C$_{5}$H$_{6}$N$_{2}$O$_{5}$ (#2) | ML-r2SCAN | ε$_{elec}$ from r2SCAN 2.8